Machine-learning estimates, not calculations

## monoclinic Ni3Sn4(001) deposited on cubic ScSe(100)
ML-r2SCAN+rVV10 results
ideal work of separation: 1.3 J/m²

## Pnma La2TiO5(001) on Fm-3m K2Te(110)
ML-r2SCAN+rVV10 results
ideal work of separation: 0.9 J/m²

## tetragonal CuBS2(101) deposited on cubic TlBr(100)
ML-r2SCAN+rVV10 results
ideal work of separation: 0.4 J/m²

## orthorhombic CaZrO3(001) deposited on tetragonal Bi2MgO6(110)
ML-r2SCAN+rVV10 results
ideal work of separation: 1.6 J/m²